crystal  symmetry  method  remark  result
Ta₃V₂SiC  #227  ML-r2SCAN  -  incompressibility 241 GPa
LaSmSiO₅  #139  ML-r2SCAN  without LO-TO splitting  highest Γ-point phonon frequency 950 cm⁻¹
Os₂SnB(111) slab  #59  ML-RPBE  -  ΔE_H (RPBE) -0.57 eV
HfSe4  P4/mcc  ML-r2SCAN  -  ρ(300 K) 70 micro-ohm cm